Output of a DFT surrogate for known or invented materials (not simulated directly).

Within ML-DFT (r2SCAN), NaNb<sub>4</sub>S<sub>8</sub>(11-20) in P6<sub>3</sub>/mmc is found to have a γ<sub>surf</sub> of 0.6 J/m^2.